# Estimates from a network trained on simulations for real and hypothetical materials

GeSc5 [Cm, #8]; ML-DFT (r2SCAN); estimated band gap: 0.00 eV
Ga2Ti4CaO12 [Cm, #8]; ML-DFT (r2SCAN); estimated band gap: 3.10 eV
Sr3Si2As4 [C2/c, #15], O substituting for As; ML-hybrid DFT (HSE06) (remark: further charges may be stable); donor level (+1/0) above Ev: 1.46 eV
AlIn2La9 [P4/mmm, #123], neutral La vacancy, La-rich; ML-DFT (r2SCAN); E_form: 0.95 eV
hexagonal MoTe2(0001) on a tetragonal BaTiO3(110) substrate; ML-r2SCAN+rVV10 with HSE06 band edges; valence band lineup (MoTe2 measured from BaTiO3): 1.92 eV
Cu3Au(111) in contact with C54-type TiSi2(111); ML-r2SCAN+rVV10 (remark: this method failed a lab check); work of separation: 2.50 J/m2
film of Ga3Al on amorphous HfO2; ML-DFT (r2SCAN) (remark: a learned potential made the glass; this method failed a lab check); eWF: 3.68 eV
CaYNiSe3 [Cmcm]; ML-DFT (r2SCAN); shear modulus: 22.9 GPa
Pd(111) on BaSO4(001) (baryte structure); ML-r2SCAN+rVV10 (remark: this method failed a lab check); work of separation: 0.59 J/m2
ScLaO3 [Pbcm, #57]; ML-r2SCAN+U and HSE06; optical permittivity ε_opt: 4.29
Sm2Te4O11 [C2/c, #15]; ML-DFT (r2SCAN) (remark: 4f levels left out); estimated band gap: 3.83 eV
AlGaAs (Al fraction 0.25)/Si0.0625Ge0.8125Sn0.125, coherently strained to (001)-oriented GaAs; ML-HSE06 + SOC (remark: this method failed a lab check); valence band lineup (Al0.25Ga0.75As measured from Si0.0625Ge0.8125Sn0.125): -0.94 eV
amorphous SiO2/HfO2 with an oxide layer of 50% Sn and 50% Ti; ML-DFT (r2SCAN) (remark: a learned potential made the glass; this method failed a lab check; the HfO2 is largely crystalline); Vt shift: -0.115 V
amorphous Sb52P17Te20S11; ML-r2SCAN with HSE06's shift (remark: a learned potential made the glass; this method failed a lab check); estimated Tauc gap: 0.36 eV
AlCdSbTe [C2, #5]; ML-DFT (r2SCAN); shear modulus: 21.2 GPa
RbNaCO4 [C2/m]; ML-hybrid DFT (HSE06); formation energy per atom: -1.51 eV atom⁻¹